Estimates for ideal, clean interfaces

| crystal | method | work of separation [J/m²] |
|---|---|---|
| hexagonal cobalt (101̄0) deposited on AlB2-type yttrium disilicide (112̄0) | estimated r2SCAN+rVV10 | 3.19 |